Learned estimates of DFT results.

Sc₅SbSe₅ (Cm), (010)-oriented surface
functional: ML-RPBE
RPBE adsorption energy of S: -0.97 eV

Ba2Al2PdWO10 (P-6m2), (0001) surface
functional: ML-BEEF-vdW, on RPBE's structures
BEEF-vdW sulfur adsorption energy E_ads: 0.42 eV

ScSb₂Se₃ (P3̄m1), (0001)-oriented surface
functional: ML-DFT-r2SCAN
COOH adsorption energy (r2SCAN): 0.21 eV

Ca₂Co₃Cu (R3̄m), (0001)-oriented surface
functional: ML-DFT-r2SCAN
H adsorption energy (r2SCAN): -0.71 eV

Sc4SiSnTe2 (I-42m), (102) surface
functional: ML-RPBE
DFT-RPBE CO adsorption energy: -1.02 eV

Co3Si5 (P-6m2), (10-11) surface
functional: ML-DFT-r2SCAN
F adsorption energy (r2SCAN): -1.26 eV

W₃Re₂C₄ (P6₃/mmc), (101̄3)-oriented surface
functional: an ML model of the study of adsorption in HSE06 (starting from r2SCAN's structures)
HSE06 adsorption energy of CO: -2.41 eV

LuMgO3 (Pnma), (111) surface
functional: ML-DFT-r2SCAN
H adsorption energy (r2SCAN): -2.60 eV

WNiSn4 (R-3m), (01-18) surface
functional: an ML model of the study of adsorption in HSE06 (starting from r2SCAN's structures)
HSE06 adsorption energy of OH: -0.47 eV

Ba2Ca3O5 (P21/m), (010) surface
functional: an ML model of the study of adsorption in HSE06 (starting from r2SCAN+rVV10's structures)
HSE06 adsorption energy of CO: -0.76 eV

FeZn₂ (I4/mcm), (101)-oriented surface
functional: ML-DFT-r2SCAN
O adsorption energy (r2SCAN): -0.37 eV

Mo4N3H (P63/mmc), (10-10) surface
functional: ML-RPBE
RPBE adsorption energy of S: -2.08 eV

ScOF (Pbam), (041) surface
functional: ML-DFT-r2SCAN
H₂O adsorption energy (r2SCAN): -1.03 eV

Rh₂ZnAl (P4/mmm), (112)-oriented surface
functional: ML-RPBE
RPBE adsorption energy of H: -0.42 eV

DyY2Al2In4Ru2 (P1), (01-1) surface
functional: ML-DFT-r2SCAN
O adsorption energy (r2SCAN): -2.15 eV

SrRu2Zn3 (P6/mmm), (10-10) surface
functional: ML-RPBE
RPBE adsorption energy of H: -0.52 eV

PrV₂Si₂C (P4/mmm), (111)-oriented surface
functional: ML-DFT-r2SCAN
OH adsorption energy (r2SCAN): -1.76 eV

ZrWMo (Cmcm), (131) surface
functional: ML-BEEF-vdW, on RPBE's structures
BEEF-vdW hydrogen adsorption energy E_ads: -0.90 eV

Y₃HfIr₄ (P4̄2m), (001)-oriented surface
functional: ML-RPBE
RPBE adsorption energy of H: -0.66 eV

Ti₅Ga₄Ge (Cmmm), (151)-oriented surface
functional: ML-RPBE
DFT-RPBE CO adsorption energy: -1.69 eV

ZnSi₂P₃ (Imm2), (110)-oriented surface
functional: ML-DFT-r2SCAN
F adsorption energy (r2SCAN): -1.25 eV

TaNb2Si6 (P21/c), (100) surface
functional: ML-DFT-r2SCAN
H adsorption energy (r2SCAN): -0.33 eV

Cr₈Ga₆Te₁₂Pt₉ (I4cm), (112)-oriented surface
functional: an ML model of the study of adsorption in HSE06+D4 (starting from r2SCAN's structures)
adsorption energy E_ads of CO calculated using HSE06 with the D4 dispersion correction: -1.59 eV

Ir₂GeSb (P6̄m2), (101̄0)-oriented surface
functional: ML-RPBE
DFT-RPBE OH adsorption energy: 0.31 eV